ML-r²SCAN gives the (11-20) facet of Chevrel-phase BaMo₆Se₈ a mean of the two principal surface stresses (tension positive) of 0.5 N/m.
ML-r²SCAN predicts that the (010) facet of Ta₃PtC (space group Cmcm, no. 63) has a mean of the two principal surface stresses (tension positive) of 2.8 N/m.
ML-r²SCAN predicts that the (110) facet of CaMgZnIn (space group F-43m, no. 216) has a mean of the two principal surface stresses (tension positive) of 1.1 N/m.
ML-r²SCAN gives the (100) facet of Ta₂Ni₅Ge₄ (space group C2/m, no. 12) a mean of the two principal surface stresses (tension positive) of 1.8 N/m.
ML-r²SCAN gives the (112) facet of Y₁₁Ga₁₀Si₇AgRh₁₄ (space group P4/nmm, no. 129) a mean of the two principal surface stresses (tension positive) of 1.5 N/m.
ML-r²SCAN predicts that the (10-1) facet of Ga₄NbO₈ (space group C2/m, no. 12) has a mean of the two principal surface stresses (tension positive) of 1.2 N/m.
ML-r²SCAN gives the (001) surface of LaZn2 (space group I4/mmm) a mean of the two principal surface stresses (tension positive) of 0.8 N/m.
ML-r²SCAN gives the (10-11) facet of BaNi₅ (space group P6/mmm, no. 191) a mean of the two principal surface stresses (tension positive) of 1.4 N/m.